Values estimated by a neural network (not first-principles results)

P6_3mc ZnS(0001)A covered by P-3m1 ZrS2(0001), fit 2 by ML-r2SCAN+rVV10 with HSE06 band edges -> valence offset (film less substrate) 0.67 eV
Br6 Eu1 Sn2 (R-3m) by ML-r2SCAN+rVV10 -> shear modulus 6.7 GPa
Sc3InN4 (P-1) by ML-r2SCAN (remark: without LO-TO splitting) -> top optical phonon 641 cm-1
SrCo2PdPtSe4 (Cmce) by ML-r2SCAN -> shear modulus 22.0 GPa
a-(B2O3)0.333(PbO)0.613(TeO2)0.053 by ML-r2SCAN with HSE06's shift (remark: a learned potential made the glass; this method failed a lab check) -> estimated Tauc gap 3.75 eV
Ca5 Cd2 Hg3 O6 S4 (R-3m) by ML-r2SCAN, quasi-harmonic to first order -> mean linear thermal expansion at 300 K by r2SCAN 11.4 10⁻⁶/K
Ta2Co on AlGaN2(10-10) by ML-r2SCAN with HSE06 band edges (remark: this method failed a lab check) -> electron barrier 1.49 eV
As1 Li8 Pt1 Sm4(131) surface (Amm2) by ML-RPBE -> adsorption energy of N by RPBE -2.01 eV
KLiAg2Cl4 (I222) by ML-r2SCAN+rVV10 -> energy of formation -1.38 eV/atom
junction between β-(Al0.75In0.25)2O3 and β-Al0.75In0.25GaO3 (substrate: β-Ga2O3(001)) by an ML model of a dielectric-dependent hybrid + SOC (remark: this method failed a lab check) -> electron barrier from the first layer into the second -0.36 eV
Br2 Cd2 Te1 (C2/m) by ML-HSEsol -> static permittivity 11.5
crystalline Mo3Ta on amorphous HfSiO4 by ML-r2SCAN (remark: a learned potential made the glass; this method failed a lab check) -> effective work function 4.22 eV